# Properties predicted by machine learning for possibly hypothetical materials (not simulated directly)

We ran ML-r²SCAN on amorphous Sb79Ti16Y5 oxide (remark: a learned potential made the glass) and found that its predicted gap with tail states is 2.58 eV. When trigonal Ca3In8Si15Mo2 [P-3m1, #164] is calculated with ML-r²SCAN, the resistivity at 300 K is 75 μΩ cm. When the (010) facet of orthorhombic ordered ScSb0.75P0.25 [Cmmm, #65] is calculated with ML-r²SCAN, the work function is 4.32 eV. We ran ML-r²SCAN on the interface between AuCu and H-terminated diamond(001) and found that its interface energy is 1.11 J/m².